These calculated values have been blurred a little, so none is exact

[approximate DFT-HSE06] 4H-SiC, (V_Si–Cl_C) defect complex: charge-state transition level (0/+1) referenced to the VBM = 1.69 eV
[approximate DFT-HSE06] m-HfO2, (Li_i–Mg_Hf) defect complex (remark: at or just beyond a band edge in HSE06): charge-state transition level (-2/-1) referenced to the VBM = 5.65 eV
[approximate DFT-HSE06] alpha-Al2O3 in R-3c, (F_O–C_Al) defect complex (remark: C_Al–F_O can rearrange into a lower defect): charge-state transition level (+1/+2) referenced to the VBM = 3.85 eV
[approximate DFT-HSE06] hexagonal La2O3, (H_i–H_i) defect complex: charge-state transition level (-2/0) referenced to the VBM = 4.36 eV
[approximate DFT-HSE06] monoclinic ZrO2 in P21/c, Al on Zr's site next to C on O's site: charge-state transition level (-3/+1) referenced to the VBM = 3.76 eV
[approximate DFT-HSE06] beta-Ga2O3 in C2/m, (V_O–C_O) defect complex (remark: C_O–v_O(+6) may not be converged; the host may rearrange around C_O–v_O(+4); the host may rearrange around C_O–v_O(+6)): charge-state transition level (+4/+6) referenced to the VBM = 1.92 eV